Estimates, from a fitted model

# ML-estimated band-gap energy [electronvolts]
Sb₂O₂.₁Se₀.₉ = 1.84
Dy₀.₅B₀.₅Se = 1.43
H₂NaIrC₆N₆ = 5.54
KIrCrO₆ = 0.63
Cd0.94Hg0.06In2S4 = 2.26
Cs6Sm3Cu3Mo3O5 = 1.24
TeP2 (Pa-3) = 1.16
NbCu₂AgSe₄ = 2.08
NBr₃ = 2.75
Ag₆AsS₅Br = 1.39
Cs₄BiPt₂.₁As₃Se₄.₉ = 0.89
Na₇AsS₆ = 2.61
Cs₁.₃Rb₀.₇NaYI₆ = 3.73
Sr₀.₅Ca₀.₅HfO₃ = 6.00
K₀.₉₉₂Lu₁.₀₉₆Gd₀.₀₂₇Y₀.₀₀₃S₂ = 3.94
Dy₃FeO₆ (Cmc2₁, no. 36) = 2.93
SmNbZn2HgO7 = 3.06
Li2Be3Te4 (C2/c) = 2.66
Sr₀.₀₆Eu₀.₉₄CdGeSe₄ = 2.23
Sb₂Se₁.₄₅S₁.₅₅ = 1.39
MgAs₄Si₂Hg = 1.47
Gd2Te2.88La0.12 = 0.73
CsCuF₃ = 3.39
Cd2IBr = 2.39